Machine-learning estimates, not calculations

Within ML-predicted r²SCAN+rVV10, MgPd(100) [Pm-3m]/strontium oxide (100) [Fm-3m] (remark: this method failed a lab check: work of separation) is found to have a W$_{sep}$ of 1.07 J m⁻². Within ML-predicted r²SCAN+rVV10, Zr(0001) on Li-ended LiAlO2(101) (γ-LiAlO2 structure) (remark: this method failed a lab check: a work of adhesion's change between two substrates) is found to have a W$_{sep}$ of 1.21 J m⁻². Within ML-predicted r²SCAN+rVV10, zirconium(0001) [P6$_{3}$/mmc]/Zr$_{3}$Te(101) [I-4] is found to have a W$_{sep}$ of 2.93 J m⁻². nickel nitride (0001) [P6$_{3}$22]/platinum tetrafluoride (010) [Fdd2] was studied in ML-predicted r²SCAN+rVV10 (remark: this method failed a lab check: work of separation), where its W$_{sep}$ equals 3.08 J m⁻². titanium monosilicide (210) [Pnma]/indium(001) [I4/mmm] was studied in ML-predicted r²SCAN+rVV10, where its W$_{sep}$ equals 1.49 J m⁻². Within ML-predicted r²SCAN+rVV10, indium(001) [I4/mmm]/silver zinc tin sulfide (001) [I-42m] (remark: this method failed a lab check: work of separation) is found to have a W$_{sep}$ of 0.97 J m⁻². Within ML-predicted r²SCAN+rVV10, boron nitride (110) [F-43m]/gallium oxide (01-12) [R-3c] is found to have a W$_{sep}$ of 1.21 J m⁻². Within ML-predicted r²SCAN+rVV10, tantalum hemicarbide (01-11) [P-3m1]/molybdenum diboride (10-11) [R-3m] is found to have a W$_{sep}$ of 4.67 J m⁻². nickel antimonide (0001) [P6$_{3}$/mmc]/calcium(111) [Fm-3m] was studied in ML-predicted r²SCAN+rVV10, where its W$_{sep}$ equals 2.77 J m⁻². barium orthovanadate (0001) [R-3m]/lanthanum oxyfluoride (100) [P4/nmm] was studied in ML-predicted r²SCAN+rVV10, where its W$_{sep}$ equals 0.71 J m⁻². cesium zirconium chloride (100) [Fm-3m]/potassium tetrachloroplatinate (001) [P4/mmm] was studied in ML-predicted r²SCAN+rVV10, where its W$_{sep}$ equals 0.49 J m⁻². Within ML-predicted r²SCAN+rVV10, P4/mmm TiAl(001) on Pnma Cr3C(011) is found to have a W$_{sep}$ of 5.28 J m⁻². molybdenum mononitride (11-20) [P6$_{3}$mc]/PdCoO$_{2}$(0001) [R-3m] was studied in ML-predicted r²SCAN+rVV10, where its W$_{sep}$ equals 4.42 J m⁻². Immm RbO(001) on P4/mmm K2PtCl4(201) was studied in ML-predicted r²SCAN+rVV10, where its W$_{sep}$ equals 0.3 J m⁻². TiAlN$_{2}$(001) [P4/mmm] [rock salt (100)]/triiron silicide (100) [Fm-3m] was studied in ML-predicted r²SCAN+rVV10, where its W$_{sep}$ equals 5.25 J m⁻². vanadium(100) [Im-3m]/TaIr$_{3}$(100) [Pm-3m] was studied in ML-predicted r²SCAN+rVV10, where its W$_{sep}$ equals 6.02 J m⁻². Nb$_{4}$N$_{5}$(100) [I4/m]/PtCoO$_{2}$(01-12) [R-3m] was studied in ML-predicted r²SCAN+rVV10, where its W$_{sep}$ equals 2.06 J m⁻². Within ML-predicted r²SCAN+rVV10, rubidium fluoride (100) [Fm-3m]/thallium bismuth sulfide (01-12) [R-3m] is found to have a W$_{sep}$ of 0.22 J m⁻². Within ML-predicted r²SCAN+rVV10, nickel subsulfide (10-11) [R32]/yttrium phosphide (100) [Fm-3m] is found to have a W$_{sep}$ of 1.75 J m⁻². the interface between cerium(111) and rutile-structured iridium oxide (101) was studied in ML-predicted r²SCAN+rVV10 (remark: this method has passed no lab check, and failed one on pairs that react), where its W$_{sep}$ equals 5.58 J m⁻². Within ML-predicted r²SCAN+rVV10, tantalum nitride (100) [Fm-3m]/zirconium germanate (001) [I4$_{1}$/a] (remark: this method failed a lab check: work of separation) is found to have a W$_{sep}$ of 1.84 J m⁻². germanium(100) [Fd-3m]/gallium arsenide (100) [F-43m] was studied in ML-predicted r²SCAN+rVV10, where its W$_{sep}$ equals 1.3 J m⁻². Within ML-predicted r²SCAN+rVV10, zirconium monotelluride (11-20) [P-6m2]/tantalum monoboride (010) [Cmcm] is found to have a W$_{sep}$ of 3.15 J m⁻². LiPd(10-11) [P-6m2]/germanium dioxide (10-10) [P3$_{1}$21] was studied in ML-predicted r²SCAN+rVV10 (remark: this method failed a lab check: work of separation), where its W$_{sep}$ equals 3.39 J m⁻².